Estimates for ideal, clean interfaces

compound	theory	remark	work of separation W$_{sep}$ [J/m2]
film of Pca2$_1$ HfO$_2$ (100) on R$\bar{3}$c TeO$_3$ (01$\bar{1}$2)	estimated r2SCAN+rVV10	-	2.75
film of P4/mmm FeNi (001) on P6$_3$/mmc BN (0001)	estimated r2SCAN+rVV10	this method failed a lab check: work of separation	0.92
film of Pnma PtSi (011) on Fm$\bar{3}$m Pd (100)	estimated r2SCAN+rVV10	-	3.88
film of Pmmn Cu$_3$Al (001) on I222 Ag$_2$BaSnS$_4$ (001)	estimated r2SCAN+rVV10	this method failed a lab check: work of separation	0.87
I4/mcm TiSb2(110) on P63/mmc Zr2N2S(0001)	estimated r2SCAN+rVV10	this method failed a lab check: work of separation	0.96
R-3m Bi4Se3(0001) on P42/mnm CoGa3(111)	estimated r2SCAN+rVV10	-	0.85
film of P4/mmm TaRu (110) on Fm$\bar{3}$m NdTe (100)	estimated r2SCAN+rVV10	-	2.28
film of P4/mmm MnIr (112) on P4$_2$/mnm SnO$_2$ (100)	estimated r2SCAN+rVV10	this method failed a lab check: work of separation	2.03
film of Fm$\bar{3}$m Ag (100) on I4$_1$md NbP (001)	estimated r2SCAN+rVV10	-	2.74
Fm-3m NbN(100) on Fm-3m Ca(110)	estimated r2SCAN+rVV10	-	1.32
P63/mmc AuSn(0001) on R-3m Y2C(0001)	estimated r2SCAN+rVV10	-	3.2
film of P$\bar{4}$2$_1$c Pd$_4$S (100) on I4/mmm Y$_2$BiO$_2$ (101)	estimated r2SCAN+rVV10	-	1.99
P63/mcm Nb5N6(10-12) on P-1 HfZrO4(101) [baddeleyite (-101)]	estimated r2SCAN+rVV10	this method failed a lab check: work of separation	2.49
film of P6$_3$/mmc Re (0001) on P$\bar{3}$m1 La$_2$O$_3$ (01$\bar{1}$1)	estimated r2SCAN+rVV10	this method failed a lab check: work of separation	1.36
film of P$\bar{3}$m1 Co$_2$AlSi$_2$ (0001) on Cmcm Nb$_2$B$_3$ (010)	estimated r2SCAN+rVV10	-	4.28
Ga (010)/PtSi (011) interface	estimated r2SCAN+rVV10	this method has passed no lab check, and failed one on pairs that react	2.09